Machine-learning estimates, not calculations

estimated r2SCAN+rVV10 gives V₅Si₃(100)/BaHI(001) (remark: this method failed a lab check: work of separation) an ideal work of separation (W_sep) of 1 J m-2.

estimated r2SCAN+rVV10 gives P-6m2 NbN(10-10) on I4/mmm MoSi2(001) an ideal work of separation (W_sep) of 2 J m-2.

estimated r2SCAN+rVV10 gives Rh(100)/Bi₂SiO₅(100) (remark: this method failed a lab check: work of separation) an ideal work of separation (W_sep) of 2.1 J m-2.

estimated r2SCAN+rVV10 gives Na₃P(10-10)/SrCaSi(100) an ideal work of separation (W_sep) of 1 J m-2.

estimated r2SCAN+rVV10 predicts that I4/mmm TiGa3(101) on P42/mnm RuIn3(101) (remark: this method failed a lab check: work of separation) has an ideal work of separation (W_sep) of 2.4 J m-2.

estimated r2SCAN+rVV10 predicts that P2/c LuTaO4(010) on P-3m1 MgBr2(0001) has an ideal work of separation (W_sep) of 0.2 J m-2.

estimated r2SCAN+rVV10 gives W₂B(001)/Cu₃TaS₄(110) (remark: this method failed a lab check: work of separation) an ideal work of separation (W_sep) of 2.4 J m-2.

estimated r2SCAN+rVV10 gives Ra(110)/NbB(001) an ideal work of separation (W_sep) of 1.6 J m-2.

estimated r2SCAN+rVV10 predicts that NbAs(001)/Ti₃InN(100) has an ideal work of separation (W_sep) of 3.9 J m-2.

estimated r2SCAN+rVV10 gives OsAl₂(110)/SrCuAs(10-10) an ideal work of separation (W_sep) of 1.9 J m-2.

estimated r2SCAN+rVV10 predicts that P63/mmc Li3As(0001) on P63mc ZnS(10-10) [4H polytype] has an ideal work of separation (W_sep) of 0.7 J m-2.

estimated r2SCAN+rVV10 predicts that MnIr(110)/ZrSi₂(001) has an ideal work of separation (W_sep) of 3.9 J m-2.

estimated r2SCAN+rVV10 gives Fm-3m Co2FeAl(110) on Pm-3m ZrRu(110) an ideal work of separation (W_sep) of 4.3 J m-2.

estimated r2SCAN+rVV10 predicts that Pd₄S(100)/CuGaS₂(101) (remark: this method failed a lab check: work of separation) has an ideal work of separation (W_sep) of 1.7 J m-2.

estimated r2SCAN+rVV10 gives Pm-3n Nb3Te(110) on Pa-3 PdSb2(110) an ideal work of separation (W_sep) of 3.6 J m-2.

estimated r2SCAN+rVV10 gives Cmcm BaPd(010) on P63/mcm Hf5Ge3(10-11) an ideal work of separation (W_sep) of 1.8 J m-2.